Estimates for ideal, clean interfaces

Q: What does surrogate r²SCAN+rVV10 give for NaYS<sub>2</sub>(10-14) (R-3m) deposited on SrTiN<sub>2</sub>(001) (P4/nmm)?
A: The work of separation is 1.31 J/m².

Q: What does surrogate r²SCAN+rVV10 give for Ti(0001) on Ni2B(112) (CuAl2 structure) (remark: this method has passed no lab check, and failed one on pairs that react)?
A: The work of separation is 5.24 J/m².

Task: estimate the surrogate r²SCAN+rVV10 result for SrGa<sub>4</sub>(101) (I4/mmm) deposited on Sn(101) (I4<sub>1</sub>/amd).
Answer: work of separation 1.19 J/m²

Task: estimate the surrogate r²SCAN+rVV10 result for I41/amd HfSiO4(110) on P3121 Te(10-10).
Answer: work of separation 0.28 J/m²

Task: estimate the surrogate r²SCAN+rVV10 result for AuSn(10-11) (P6<sub>3</sub>/mmc) deposited on TaC(100) (Fm-3m).
Answer: work of separation 1.62 J/m²

Task: estimate the surrogate r²SCAN+rVV10 result for SrNb<sub>4</sub>O<sub>6</sub>(001) (P4/mmm) deposited on BaZnO<sub>2</sub>(10-12) (P3<sub>1</sub>21) (remark: this method failed a lab check: work of separation).
Answer: work of separation 1.5 J/m²

Task: estimate the surrogate r²SCAN+rVV10 result for Cmcm CaPtO3(001) on Fm-3m SnTe(100).
Answer: work of separation 1.35 J/m²

Task: estimate the surrogate r²SCAN+rVV10 result for LaGa<sub>2</sub>(10-11) (P6/mmm) deposited on NiMnSb(100) (F-43m).
Answer: work of separation 2.64 J/m²